# Output of a DFT surrogate for real and hypothetical materials

We ran ML-r²SCAN on a learned potential's paths on Mg vacancy migration in MgV2O6 (space group C222) (ion charge: 2, path: the easiest) and found that its E_mig is 1.2 eV.
We ran ML-DFT (r2SCAN) on a Zr5Si3/gallium nitride (10-10) Schottky contact and found that its interfacial energy is 0.7 J m-2.
When V3Pd on amorphous HfO2 with 2 O/nm² between them is calculated with ML-DFT (r2SCAN) (remark: a learned potential made the glass; this method failed a lab check), the effective work function is 4.0 eV.
We ran ML-r²SCAN+rVV10 on Al(111) on Sc2Si2O7(110) (thortveitite structure) (remark: this method failed a lab check) and found that its work of separation is 0.7 J m-2.
We ran ML-DFT (r2SCAN) on La3TaNb2Ir3S18 (space group P312) and found that its ħω_p is 0.9 eV.
We ran ML-r²SCAN with HSE06 band edges on a zirconium disilicide/aluminum nitride (000-1) Schottky contact (remark: this method failed a lab check) and found that its n-type Schottky barrier height is 2.4 eV.
When Zr3TiN5 (space group P63/mmc) is calculated with ML-DFT (r2SCAN) (remark: without LO-TO splitting), the highest-frequency Γ mode without LO–TO splitting is 715 cm-1.
We ran ML-r²SCAN with HSE06 band edges on Fe(I) in SrFeIO6 (space group P312) (in the growth regime where the defect forms most readily) (remark: further charges may be stable) and found that its defect formation energy E^f for a mid-gap Fermi level is 2.6 eV.
When YTaO2 (space group R-3m) is calculated with ML-DFT (PBEsol), the bulk modulus B_0 is 187 GPa.
When BaNH (space group Pnma) is calculated with ML-DFT (r2SCAN), the ε_elec from r2SCAN is 4.9.
When the (010) face of Sr2As2S6 (space group P21/c) (from the bulk band edges) is calculated with ML-DFT (r2SCAN), the valence band maximum below the vacuum level is 6.3 eV.
When cubic gallium antimonide (110)/orthorhombic Cs2P3 (111) is calculated with ML-r²SCAN+rVV10 (remark: this method failed a lab check), the work of separation is 0.4 J m-2.
When a Pd3Sn/zinc telluride (110) Schottky contact is calculated with ML-DFT (r2SCAN), the interfacial energy is 0.8 J m-2.
We ran ML-r²SCAN+U on the (100) surface of CuFeO(PO4) (space group Pnma) (from the bulk band edges) and found that its valence band maximum below the vacuum level is 8.1 eV.
We ran ML-r²SCAN with HSE06 band edges on Tm on Cu's site in CuAlO2 (space group P63/mmc) (in the growth that favours it most) (remark: further charges may be stable) and found that its defect formation energy E^f for a mid-gap Fermi level is 6.2 eV.
We ran ML-DFT (r2SCAN) on a RhPt gate on a-ZrO2, with 4.5 O/nm² at the interface (remark: a learned potential made the glass) and found that its ideal work of separation with unrelaxed surfaces is 2.1 J m-2.
When ZrScFeN3 (space group P3m1) is calculated with ML-DFT (r2SCAN), the rigidity modulus is 111 GPa.
When MgTa2N4 (space group Fd-3m) is calculated with ML-GW (G0W0@r²SCAN), the estimated bandgap is 1.6 eV.
We ran ML-r²SCAN+U on BaCoPb2F8 (space group I4/mmm) and found that its hole effective mass m_h* is 14 mₑ.
When neutral V(O) in Sr8ZnAl3Nb4O24 (space group P4/m) (μ_O at the O-rich limit) is calculated with ML-DFT (r2SCAN), the formation enthalpy is 0.1 eV.
When the (100) face of ScMn4B4 (space group P42/n) is calculated with ML-DFT (r2SCAN), the work function φ is 3.6 eV.
When In0.5625Ga0.4375P/In0.9375Al0.0625P on In0.625Al0.375As(001) is calculated with ML-HSE06 + SOC (remark: this method failed a lab check), the E_c(In0.9375Al0.0625P) - E_c(In0.5625Ga0.4375P) is 0.0 eV.
We ran ML-r²SCAN+rVV10 on Si0.6Y0.25Sr0.15O1.725 glass (remark: a learned potential made the glass) and found that its mass per unit volume is 3.5 g/cm³.
When the (10-11) surface of Sc4PdPt2 (space group R-3m) is calculated with ML-DFT (r2SCAN), the work function φ is 3.1 eV.